Estimated by a model fitted to DFT

surrogate DFT (r2SCAN) gives Sb diffusing interstitially in ZrSiO4 in I41/amd, tetragonal (zircon-type, charge state +3) a migration barrier of 1.47 eV. ML-estimated hybrid DFT (HSE06) predicts that the C_Ga–Cl_As center in cubic GaAs has an association energy for C_Ga′ + Cl_As^× ⇌ (C_Ga-Cl_As)′ (energy cost of separating the pair) of 1.54 eV. surrogate hybrid DFT (HSE06) gives the As_O–Ge_La center in A-type La2O3 (remark: shallow levels aren't counted) a (2-/4-) charge transition level above the VBM of 4.69 eV. estimated hybrid DFT (HSE06) gives Br diffusing interstitially in YOF in R-3m, rhombohedral (rhombohedral, charge state -1) a migration barrier of 1.33 eV. ML-hybrid DFT (HSE06) predicts that the Ag_Hf–C_O center in zircon-type HfSiO4 (remark: shallow levels aren't counted) has a (-/3-) charge transition level above the VBM of 4.34 eV. estimated hybrid DFT (HSE06) predicts that the N_O–P_O center in monoclinic Ga2O3 has an association energy for N_O^• + P_O^••• ⇌ (N_O-P_O)^•••• (energy cost of separating the pair) of 2.45 eV. ML-predicted hybrid DFT (HSE06) gives Pd on Ge's site next to Sb on Ge's site in diamond-cubic Ge in Fd-3m (remark: shallow levels aren't counted) a (+/0) charge transition level above the VBM of 0.17 eV. ML-hybrid DFT (HSE06) gives the Sc_Si–Be_i center in diamond cubic Si an association energy for neutral defects (energy cost of separating the pair) of 1.25 eV. ML-estimated hybrid DFT (HSE06) gives the Sb_Sn–V_Sn center in romarchite (SnO) an association energy for Fermi energy at the valence band edge (energy cost of separating the pair) of 0.59 eV. ML-hybrid DFT (HSE06) predicts that substitutional zinc on the boron site adjacent to substitutional rhenium on the boron site in h-boron nitride in P6_3/mmc (remark: shallow levels aren't counted) has a (+/0) charge transition level above the VBM of 2.86 eV. ML-hybrid DFT (HSE06) gives Sc on Zr's site next to interstitial Mn in monoclinic ZrO2 in P21/c (remark: shallow levels aren't counted) a (0/-) charge transition level above the VBM of 3.76 eV. ML-hybrid DFT (HSE06) predicts that the Cl_Se–Si_W center in 2H-WSe2 has an association energy for Fermi energy at the conduction band edge (energy cost of separating the pair) of 1.17 eV.